Estimates for ideal, clean interfaces

crystal; method; remark; ideal work of separation [J/m²]
orthorhombic NiB(010)/trigonal Ta2C(01-11) interface; ML-estimated r2SCAN+rVV10; -; 3.83
P63/mmc Zr(10-11) on Pm-3m Ni3Si(110); ML-estimated r2SCAN+rVV10; -; 4.69
hexagonal LiPd(0001)/TiO2(110) (P4_2/mnm) interface; ML-estimated r2SCAN+rVV10; this method failed a lab check: work of separation; 2.62
cubic ZrRu(110)/monoclinic ZrTe3(001) interface; ML-estimated r2SCAN+rVV10; -; 2.21
tetragonal RuO2(100)/cubic NdSe(100) interface; ML-estimated r2SCAN+rVV10; -; 2.89
cubic HfRu(110)/orthorhombic RuB2(110) interface; ML-estimated r2SCAN+rVV10; -; 5.03
Al(001)/zircon-type ZrSiO4(100); ML-estimated r2SCAN+rVV10; this method failed a lab check: a work of adhesion's change between two substrates; 1.02
tetragonal WSi2(001)/cubic ThP(100) interface; ML-estimated r2SCAN+rVV10; -; 1.97
hexagonal Ru7B3(0001)/cubic Au(111) interface; ML-estimated r2SCAN+rVV10; -; 3.23
cubic InTe(100)/cubic Si(100) interface; ML-estimated r2SCAN+rVV10; this method failed a lab check: work of separation; 1.24
I4/mmm Hf3Te2(001) on Fm-3m HfN(100); ML-estimated r2SCAN+rVV10; -; 1.04
cubic TiC(100)/hexagonal NbAu2(10-11) interface; ML-estimated r2SCAN+rVV10; -; 2.3
cubic Nb3Al2C(100)/tetragonal ZrSiS(001) interface; ML-estimated r2SCAN+rVV10; -; 1.81
tetragonal FePt(100)/monoclinic Zn2V2O7(110) interface; ML-estimated r2SCAN+rVV10; this method failed a lab check: work of separation; 1.94
cubic Pt(111)/cubic Na2S(111) interface; ML-estimated r2SCAN+rVV10; this method failed a lab check: work of separation; 0.75
Ir(001)/aluminium diboride-type YB2(10−11); ML-estimated r2SCAN+rVV10; this method has passed no lab check, and failed one on pairs that react; 4.47
cubic ThN(100)/cubic LaRu2(100) interface; ML-estimated r2SCAN+rVV10; -; 2.68
hexagonal Zr(10-10)/hexagonal CdS(10-10) interface; ML-estimated r2SCAN+rVV10; this method failed a lab check: work of separation; 2.54
Fm-3m TaN(100) on P-3m1 MgI2(01-11); ML-estimated r2SCAN+rVV10; this method failed a lab check: work of separation; 0.57
La(111) on Mo-ended Mo3Si(110) (A15 structure); ML-estimated r2SCAN+rVV10; this method has passed no lab check, and failed one on pairs that react; 3.2
P63/mmc Nb2AlC(10-10) on Fm-3m Na2S(110); ML-estimated r2SCAN+rVV10; this method failed a lab check: work of separation; 0.97
monoclinic ZrTe3(001)/cubic PbS(100) interface; ML-estimated r2SCAN+rVV10; this method failed a lab check: work of separation; 0.34
P4/nmm TaMoN(001) on P-3m1 SrMg2N2(0001); ML-estimated r2SCAN+rVV10; this method failed a lab check: work of separation; 1.56
hexagonal NbAu2(11-20)/cubic RhSi(100) interface; ML-estimated r2SCAN+rVV10; -; 3.17